Estimates from a network trained on simulations (not simulated directly).

[ML-HSE06] monoclinic InSe (space group C2/m), Cl substitutional on Se (Cl_Se) (remark: further charges may be stable): (0/1+) CTL above the VBM = 1.6 eV